Surrogate-model predictions

Crystal & Space group & System & Functional & Remark & Result \\
\hline
HfZrO4 & Pc & Ga_Hf-O_Zr pair, an ordered alloy & ML-predicted HSE06 & shallow levels aren't counted & -1/-2 thermodynamic level (from VBM) 3.29 eV \\
monoclinic HfO2 & - & substitutional cadmium on the hafnium sublattice paired with a Nb_Hf substitution & ML-predicted HSE06 & shallow levels aren't counted & thermodynamic charge transition level (-1/-2) from the valence band 4.27 eV \\
SiGe, ordered as zinc blende (the real alloy is random) & - & Zn on Ge's site next to a vacancy of Si & ML-estimated HSE06 & shallow levels aren't counted & transition level above valence band (-1/-2) 0.69 eV \\
β-Si3N4 & P63/m & 1NN complex of substitutional Sc on the Si site with the C_i defect & ML-predicted HSE06 & shallow levels aren't counted & -2/-3 ionization level above the VBM 4.53 eV \\
silicon & - & interstitial C atom with an interstitial Si atom as its nearest neighbour & ML-HSE06 & shallow levels aren't counted & transition level above valence band (+1/0) 0.57 eV \\
zircon, ZrSiO4 & - & Y occupying one Si site as a nearest neighbour of one Sb atom in place of a host Si atom & surrogate HSE06 & shallow levels aren't counted & location of ε(0/-1) above the valence band edge 5.34 eV \\
fluorite CaF2 & - & O atom occupying a F site paired with a Cl atom at an interstitial site & ML-HSE06 & shallow levels aren't counted & position of the +2/+1 level above the VBM 1.54 eV \\
wurtzite AlN & - & first-neighbour pair formed by In at a site normally held by Al and Zr on the Al sublattice & estimated HSE06 & shallow levels aren't counted & ε(0/-1) above the valence band maximum 5.05 eV \\
wurtzite GaN & - & vacancy of Ga next to interstitial O & ML-predicted HSE06 & shallow levels aren't counted & thermodynamic +1/0 level above the valence band 1.02 eV \\
In0.5Ga0.5As, with In and Ga in alternate (001) planes (the real alloy is mostly random) & - & complex of Mo substituting for Ga and the In vacancy & ML-predicted HSE06 & shallow levels aren't counted & thermodynamic charge transition level (0/-1) from the valence band 0.24 eV \\
α-Al2O3 & - & complex of the P-on-Al substitution and substitutional Ta on the Al site at nearest-neighbour separation & ML-HSE06 & shallow levels aren't counted & ε(0/-1) − E_V 5.8 eV \\
monoclinic ZrO2 & - & As_O substitution next to barium on the zirconium site & ML-HSE06 & shallow levels aren't counted & ε(+1/-1) above the valence band maximum 2.69 eV \\
4H-SiC & P63mc & interstitial Cl next to interstitial Cu & ML-HSE06 & shallow levels aren't counted & thermodynamic +2/0 level above the valence band 1.86 eV \\
orthorhombic Si2N2O & - & C_Si-Lu_Si pair & surrogate HSE06 & shallow levels aren't counted & thermodynamic charge transition level (-1/-3) from the valence band 5.86 eV \\
rutile GeO2 & - & nearest-neighbour configuration of Be substituting for Ge and Ba at a site normally held by Ge & ML-estimated HSE06 & shallow levels aren't counted & +1/0 ionization level above the VBM 0.6 eV \\
hexagonal BN & - & 1NN complex of the Zn_B substitutional defect with the Al_B substitutional defect & ML-estimated HSE06 & shallow levels aren't counted & energy of the +1/0 transition above the valence band top 0.52 eV \\